Predictions of a model fitted to DFT (not calculations).

Formula & Method & Interface energy per unit area [J/m²] \\
\hline
V3Rh/CdZnTe2(001) & ML-r2SCAN & 1.29 \\